Approximate values: calculated results with some random noise added.

Applied to tetragonal CuAl<sub>2</sub>(211) grown on cubic LaZn(100), approximate r²SCAN+rVV10 gives the W<sub>sep</sub> as 2.8 J/m^2.
What does approximate r²SCAN+rVV10 give for the W<sub>sep</sub> of tetragonal TaAs(103) grown on eulytite-type Bi<sub>4</sub>Ge<sub>3</sub>O<sub>12</sub>(110) (remark: this method failed a lab check: work of separation)? about 1.20 J/m^2.
Result for orthorhombic YF<sub>3</sub>(010) grown on SiC(110) [F-43m], approximate r²SCAN+rVV10 level, W<sub>sep</sub>: about 1.23 J/m^2.
According to approximate r²SCAN+rVV10, the W<sub>sep</sub> for pyrite-type PdAs<sub>2</sub>(110) grown on orthorhombic CoGe<sub>2</sub>(110) equals 2.6 J/m^2.
Density functional theory with approximate r²SCAN+rVV10 puts the W<sub>sep</sub> for cubic ScS(100) grown on cubic ScN(100) (remark: this method failed a lab check: work of separation) at about 0.5 J/m^2.
